{"compound": "In6MoO12", "space_group": "R-3, rhombohedral", "system": "Zr-for-In substitution (Zr(In))", "method": "ML-DD-RSH-CAM", "remark": "further charges may be stable", "(0/+1) level relative to the valence band maximum [eV]": 3.53}
{"compound": "Hg3S2Te", "space_group": "Cc, monoclinic", "system": "Te antisite on the Hg site (Te(Hg))", "method": "ML-DD-RSH-CAM", "remark": "further charges may be stable", "(0/+1) level relative to the valence band maximum [eV]": 0.26}
{"compound": "strontium dioxide", "space_group": "Pnma, orthorhombic", "system": "N-for-O substitution (N(O))", "method": "ML-HSE06", "remark": "further charges may be stable", "(0/+1) level relative to the valence band maximum [eV]": 0.85}
{"compound": "ordered Ba0.75Ca0.25Cu2S2", "space_group": "P-1, triclinic", "system": "S self-interstitial (S(i))", "method": "ML-r2SCAN+rVV10 with HSE06 band edges", "remark": "further charges may be stable", "(0/+1) level relative to the valence band maximum [eV]": 0.11}
{"compound": "C33H20", "space_group": "I-4, tetragonal", "system": "N-for-C substitution (N(C))", "method": "ML-HSE06", "remark": "further charges may be stable", "(0/+1) level relative to the valence band maximum [eV]": 1.62}
{"compound": "ordered GaSb0.25As0.25P0.5", "space_group": "Pc, monoclinic", "system": "P vacancy (V(P))", "method": "ML-r2SCAN+rVV10 with HSE06 band edges", "remark": "further charges may be stable", "(0/+1) level relative to the valence band maximum [eV]": 0.50}
{"compound": "AsMgPSi", "space_group": "Cc, monoclinic", "system": "Nb-for-Si substitution (Nb(Si))", "method": "ML-r2SCAN with HSE06 band edges", "remark": "further charges may be stable", "(0/+1) level relative to the valence band maximum [eV]": 0.83}
{"compound": "BeMgS2", "space_group": "I-42d, tetragonal", "system": "Be antisite on the Mg site (Be(Mg))", "method": "ML-r2SCAN with HSE06 band edges", "remark": "further charges may be stable", "(0/+1) level relative to the valence band maximum [eV]": 0.24}
{"compound": "In3La12O24Sc", "space_group": "P-1, triclinic", "system": "O vacancy (V(O))", "method": "ML-r2SCAN with HSE06 band edges", "remark": "further charges may be stable", "(0/+1) level relative to the valence band maximum [eV]": 3.57}
{"compound": "CaScInO4", "space_group": "Pca21", "system": "O vacancy", "method": "ML-r2SCAN with HSE06 band edges", "remark": "further charges may be stable", "(0/+1) level relative to the valence band maximum [eV]": 3.08}
{"compound": "BeMg4O5", "space_group": "C2/m, monoclinic", "system": "Be self-interstitial (Be(i))", "method": "ML-r2SCAN with HSE06 band edges", "remark": "further charges may be stable", "(0/+1) level relative to the valence band maximum [eV]": 6.02}
{"compound": "Sr2Cd2P3", "space_group": "C2/m", "system": "O on P's site", "method": "ML-HSE06", "remark": "further charges may be stable", "(0/+1) level relative to the valence band maximum [eV]": 0.59}
{"compound": "C2GeO6", "space_group": "Pa-3, cubic", "system": "Li-for-Ge substitution (Li(Ge))", "method": "ML-DD-RSH-CAM", "remark": "further charges may be stable", "(0/+1) level relative to the valence band maximum [eV]": 2.31}
{"compound": "ordered Sn0.875Ge0.125O2", "space_group": "Immm, orthorhombic", "system": "Sb-for-Sn substitution (Sb(Sn))", "method": "ML-HSE06", "remark": "further charges may be stable", "(0/+1) level relative to the valence band maximum [eV]": 2.88}
{"compound": "As2Ca4O", "space_group": "I-42d, tetragonal", "system": "Dy-for-O substitution (Dy(O))", "method": "ML-HSE06", "remark": "further charges may be stable; 4f levels left out", "(0/+1) level relative to the valence band maximum [eV]": 0.91}
{"compound": "GeO8Zr3", "space_group": "I-42m, tetragonal", "system": "Nb-for-Zr substitution (Nb(Zr))", "method": "ML-DD-RSH-CAM", "remark": "further charges may be stable", "(0/+1) level relative to the valence band maximum [eV]": 3.99}
{"compound": "Bi5GaO21Si6", "space_group": "C2, monoclinic", "system": "Si antisite on the Ga site (Si(Ga))", "method": "ML-DD-RSH-CAM", "remark": "further charges may be stable", "(0/+1) level relative to the valence band maximum [eV]": 4.95}
{"compound": "RbAg3S2", "space_group": "C2/m", "system": "La on Ag's site", "method": "ML-r2SCAN with HSE06 band edges", "remark": "further charges may be stable", "(0/+1) level relative to the valence band maximum [eV]": 1.12}
{"compound": "Cd3S2Se", "space_group": "Fdd2, orthorhombic", "system": "F-for-Se substitution (F(Se))", "method": "ML-DD-RSH-CAM", "remark": "further charges may be stable", "(0/+1) level relative to the valence band maximum [eV]": 2.41}
{"compound": "ordered Ba1.5Sr1.5SbN", "space_group": "P6_3/mmc, hexagonal", "system": "Nd-for-Sr substitution (Nd(Sr))", "method": "ML-HSE06", "remark": "further charges may be stable; 4f levels left out", "(0/+1) level relative to the valence band maximum [eV]": 1.34}
{"compound": "Gd2Mg4O9", "space_group": "P-3c1", "system": "Mg vacancy", "method": "ML-HSE06", "remark": "further charges may be stable", "(0/+1) level relative to the valence band maximum [eV]": 0.89}
{"compound": "Ag7Se6Ta", "space_group": "R-3m, rhombohedral", "system": "W-for-Ta substitution (W(Ta))", "method": "ML-HSE06", "remark": "further charges may be stable", "(0/+1) level relative to the valence band maximum [eV]": 0.59}
{"compound": "ordered PtSe0.2S0.8", "space_group": "P4_2/m, tetragonal", "system": "F-for-Se substitution (F(Se))", "method": "ML-r2SCAN with HSE06 band edges", "remark": "further charges may be stable", "(0/+1) level relative to the valence band maximum [eV]": 1.31}
{"compound": "MgHgSn2As4", "space_group": "I-4", "system": "O on As's site", "method": "ML-HSE06", "remark": "further charges may be stable", "(0/+1) level relative to the valence band maximum [eV]": 0.40}